Neural-network predictions.

crystal  symmetry  functional  resistivity at 300 K [μΩ cm]
terbium chromium selenide (Tb$_2$Cr$_3$Se$_6$)  C2/m, No. 12  ML-r2SCAN  113
BiTi intermetallic  P4/mmm, No. 123  ML-r2SCAN  42.1
Zr3NbZn2  P4/mmm  ML-r2SCAN  56
iridium platinum boride (Ir$_2$PtB)  Cmcm, No. 63  ML-r2SCAN  17.5
BaTi2  P-3m1  ML-r2SCAN  94
ordered Fe$_2$CoSi$_{0.75}$Ge$_{2.25}$  P6$_3$mc, No. 186  ML-PBEsol  112
ScZn2Ga  P3m1  ML-r2SCAN  23.9
Sc5S2  C2/c  ML-r2SCAN  222